Estimates for ideal, clean interfaces

* orthorhombic Cu3Al(001) grown on orthorhombic GeAsSe(001): surrogate r²SCAN+rVV10 (remark: this method failed a lab check: work of separation) separation work 0.7 J/m²
* orthorhombic SrRuO3(010) grown on cubic KMgH3(100): surrogate r²SCAN+rVV10 (remark: this method failed a lab check: work of separation) separation work 1.6 J/m²
* hexagonal VB2(10-12) grown on tetragonal La2O2Te(103): surrogate r²SCAN+rVV10 (remark: this method failed a lab check: work of separation) separation work 1.6 J/m²
* Pm-3n V3Ge(100) on C2221 Y3TaO7(010): surrogate r²SCAN+rVV10 (remark: this method failed a lab check: work of separation) separation work 1.5 J/m²
* Fm-3m CsF(100) on Fm-3m Rb2Te(111): surrogate r²SCAN+rVV10 separation work 0.2 J/m²
* rhombohedral LiRhO2(0001) grown on cubic K2Se(110): surrogate r²SCAN+rVV10 separation work 1 J/m²
* Pna21 CdP2(100) on Pcca BiGaO3(001): surrogate r²SCAN+rVV10 separation work 0.9 J/m²
* P63/mmc AuSn(0001) on I-42d CuAlTe2(110): surrogate r²SCAN+rVV10 (remark: this method failed a lab check: work of separation) separation work 1 J/m²
* Y(0001) on TiSi2(001) (C54 structure): surrogate r²SCAN+rVV10 (remark: this method has passed no lab check, and failed one on pairs that react) ideal work of separation (W_sep) 2.9 J/m²
* I41/amd HfSiO4(110) on Fm-3m CsH(100): surrogate r²SCAN+rVV10 separation work 0.3 J/m²
* rhombohedral As(0001) grown on hexagonal NiSb(10-11): surrogate r²SCAN+rVV10 separation work 1.2 J/m²
* Pmmm KAuO2(001) on Fddd RuAl2(111): surrogate r²SCAN+rVV10 separation work 0.3 J/m²
* tetragonal NbTe4(100) grown on orthorhombic CaBr2(010): surrogate r²SCAN+rVV10 (remark: this method failed a lab check: work of separation) separation work 0.2 J/m²
* cubic Ta(100) grown on cubic ZrIr3(100): surrogate r²SCAN+rVV10 separation work 6 J/m²
* cubic Mo3Si(110) grown on cubic Rh2P(110): surrogate r²SCAN+rVV10 separation work 4.3 J/m²
* cubic YPd3(100) grown on cubic BP(100): surrogate r²SCAN+rVV10 (remark: this method failed a lab check: work of separation) separation work 3.5 J/m²
* hexagonal ScB2(0001) grown on hexagonal VB2(10-11): surrogate r²SCAN+rVV10 separation work 4.4 J/m²
* hexagonal Mo2GaC(0001) grown on cubic VIr3(110): surrogate r²SCAN+rVV10 separation work 6 J/m²
* Pm-3m MgAu(111) on Cmcm Pd3Te2(110): surrogate r²SCAN+rVV10 separation work 2 J/m²
* orthorhombic Cu2SnTe3(010) grown on tetragonal ZrS(001): surrogate r²SCAN+rVV10 separation work 0.5 J/m²
* hexagonal ZrTe(11-20) grown on cubic FeRh(100): surrogate r²SCAN+rVV10 separation work 2.2 J/m²
* monoclinic Ni3Sn4(001) grown on tetragonal HfH2(101): surrogate r²SCAN+rVV10 separation work 2.2 J/m²
* tetragonal BaNb4O6(001) grown on orthorhombic VB(010): surrogate r²SCAN+rVV10 separation work 4.5 J/m²
* film of La(111) on IrO2(101): surrogate r²SCAN+rVV10 (remark: this method has passed no lab check, and failed one on pairs that react) ideal work of separation (W_sep) 5.1 J/m²